Surrogate-model predictions

Calculations on a film of Li(110) on wurtzite-structured AlN(10−10) with estimated r2SCAN+rVV10 (remark: this method failed its lab check) yield a W<sub>sep</sub> of 1.6 J/m2.
With estimated r2SCAN+rVV10, we obtain for Fm-3m Pt(110) on R-3m NaScO2(0001) (remark: this method failed a lab check: work of separation) a W<sub>sep</sub> of 0.9 J/m2.
Calculations on the Na(110) (Im-3m)/NbGa<sub>3</sub>(001) (I4/mmm) interface with estimated r2SCAN+rVV10 yield a W<sub>sep</sub> of 1.2 J/m2.
With estimated r2SCAN+rVV10, we obtain for the TbMg(110) (Pm-3m)/SrMg<sub>2</sub>Bi<sub>2</sub>(0001) (P-3m1) interface (remark: this method failed a lab check: work of separation) a W<sub>sep</sub> of 1.1 J/m2.
Calculations on I4/mmm Sr4As2O(001) on Pn-3m SiC2N4(100) with estimated r2SCAN+rVV10 yield a W<sub>sep</sub> of 0.8 J/m2.
Calculations on I41/amd Sn(101) on R-3c Fe2O3(10-11) with estimated r2SCAN+rVV10 (remark: this method failed a lab check: work of separation) yield a W<sub>sep</sub> of 1.2 J/m2.
With estimated r2SCAN+rVV10, we obtain for the RbO(001) (Immm)/TiS<sub>3</sub>(001) (P2<sub>1</sub>/m) interface a W<sub>sep</sub> of 0.4 J/m2.
Calculations on the HoRh(100) (Pm-3m)/La<sub>2</sub>O<sub>3</sub>(0001) (P-3m1) interface with estimated r2SCAN+rVV10 (remark: this method failed a lab check: work of separation) yield a W<sub>sep</sub> of 1.6 J/m2.
Calculations on P6/mmm LaCu2(10-11) on P-6m2 NbN(10-12) with estimated r2SCAN+rVV10 yield a W<sub>sep</sub> of 3.4 J/m2.
Calculations on the MgAu(110) (Pm-3m)/CaF<sub>2</sub>(111) (Fm-3m) interface with estimated r2SCAN+rVV10 (remark: this method failed a lab check: work of separation) yield a W<sub>sep</sub> of 0.7 J/m2.
With estimated r2SCAN+rVV10, we obtain for the YNiBi(110) (F-43m)/ScPdSb(110) (F-43m) interface a W<sub>sep</sub> of 3 J/m2.
Calculations on the ThNi<sub>2</sub>(10-10) (P6/mmm)/Au(110) (Fm-3m) interface with estimated r2SCAN+rVV10 yield a W<sub>sep</sub> of 3.7 J/m2.
With estimated r2SCAN+rVV10, we obtain for the PbTiO<sub>3</sub>(110) (Pm-3m)/ZnIn<sub>2</sub>Se<sub>4</sub>(100) (I-4) interface a W<sub>sep</sub> of 0.2 J/m2.
Calculations on the LaNi<sub>2</sub>(111) (Fd-3m)/La<sub>2</sub>O<sub>3</sub>(0001) (P-3m1) interface with estimated r2SCAN+rVV10 (remark: this method failed a lab check: work of separation) yield a W<sub>sep</sub> of 1.3 J/m2.
Calculations on the Bi<sub>2</sub>MgO<sub>6</sub>(100) (P4<sub>2</sub>/mnm)/BaHCl(001) (P4/nmm) interface with estimated r2SCAN+rVV10 yield a W<sub>sep</sub> of 0.6 J/m2.
Calculations on the Ac(100) (Fm-3m)/BaSnO<sub>3</sub>(100) (Pm-3m) interface with estimated r2SCAN+rVV10 (remark: this method failed a lab check: work of separation) yield a W<sub>sep</sub> of 3.3 J/m2.
Calculations on the GaF<sub>3</sub>(0001) (R-3c)/MoSe<sub>2</sub>(0001) (P6<sub>3</sub>/mmc) interface with estimated r2SCAN+rVV10 yield a W<sub>sep</sub> of 0.3 J/m2.
With estimated r2SCAN+rVV10, we obtain for the PrB<sub>6</sub>(111) (Pm-3m)/Ti<sub>2</sub>O(10-10) (P-3m1) interface a W<sub>sep</sub> of 4.2 J/m2.
Calculations on the W(100) (Pm-3n)/Ca(100) (Fm-3m) interface with estimated r2SCAN+rVV10 yield a W<sub>sep</sub> of 2.5 J/m2.
Calculations on I4/mmm WSi2(001) on P-4m2 InGaAs2(001) [zincblende (100)] with estimated r2SCAN+rVV10 (remark: this method failed a lab check: work of separation) yield a W<sub>sep</sub> of 1.4 J/m2.
Calculations on the TiIr<sub>3</sub>(111) (Pm-3m)/YScO<sub>3</sub>(110) (Pnma) interface with estimated r2SCAN+rVV10 (remark: this method failed a lab check: work of separation) yield a W<sub>sep</sub> of 2 J/m2.
With estimated r2SCAN+rVV10, we obtain for the W(111) (Im-3m)/TbHg(111) (Pm-3m) interface a W<sub>sep</sub> of 3.5 J/m2.
Calculations on a film of Pd(111) on rock salt-structured SrO(110) with estimated r2SCAN+rVV10 (remark: this method failed a lab check: a work of adhesion's change between two substrates) yield a W<sub>sep</sub> of 1.6 J/m2.
Calculations on the RhSi(100) (P2<sub>1</sub>3)/Tm(10-11) (P6<sub>3</sub>/mmc) interface with estimated r2SCAN+rVV10 yield a W<sub>sep</sub> of 3.7 J/m2.
With estimated r2SCAN+rVV10, we obtain for the Pd<sub>3</sub>Te<sub>2</sub>(010) (Cmcm)/MoO<sub>2</sub>(001) (P4<sub>2</sub>/mnm) interface a W<sub>sep</sub> of 1.3 J/m2.
Calculations on Na(110) on B-ended ScB2(11−21) (aluminium diboride structure) with estimated r2SCAN+rVV10 (remark: this method has passed no lab check, and failed one on pairs that react) yield a W<sub>sep</sub> of 1.5 J/m2.
Calculations on a film of Cd(0001) on fluorite-structured PbF<sub>2</sub>(111) with estimated r2SCAN+rVV10 (remark: this method failed a lab check: a work of adhesion's change between two substrates) yield a W<sub>sep</sub> of 0.4 J/m2.
Calculations on the NbGa<sub>3</sub>(101) (I4/mmm)/Si(100) (Fd-3m) interface with estimated r2SCAN+rVV10 (remark: this method failed a lab check: work of separation) yield a W<sub>sep</sub> of 2.5 J/m2.
Calculations on the Rh(100) (Fm-3m)/Ca(110) (Fm-3m) interface with estimated r2SCAN+rVV10 yield a W<sub>sep</sub> of 3.3 J/m2.
Calculations on the ScNiSb(110) (F-43m)/NiSi<sub>3</sub>P<sub>4</sub>(100) (I-42m) interface with estimated r2SCAN+rVV10 yield a W<sub>sep</sub> of 1.8 J/m2.
Calculations on the GeSe(100) (Pnma)/La<sub>2</sub>O<sub>3</sub>(01-11) (P-3m1) interface with estimated r2SCAN+rVV10 yield a W<sub>sep</sub> of 0.7 J/m2.
With estimated r2SCAN+rVV10, we obtain for the Ru(0001) (P6<sub>3</sub>/mmc)/Sr<sub>3</sub>Sn<sub>2</sub>O<sub>7</sub>(100) (Cmcm) interface (remark: this method failed a lab check: work of separation) a W<sub>sep</sub> of 1 J/m2.